Estimated by a model fitted to DFT

We ran surrogate r2SCAN+rVV10 on I4/mmm SrO2(001) on I4mm BaSrTi2O6(110) [perovskite (100)] and found that its work of separation is 0.61 J/m². We ran surrogate r2SCAN+rVV10 on P63/mmc Pt2Si3 (10-10) with a Pm-3n Nb3Sn (100) overlayer and found that its work of separation is 3.54 J/m².